- Se₁₄H₂₀CoCl₈O₈ (space group P-1): ML-r2SCAN+rVV10 electron effective mass m* 3.9 mₑ
- Ba2ZnIn2O6 (space group P21/c), (10-1) surface, from the bulk band edges: ML-HSE06 ionisation energy 5.10 eV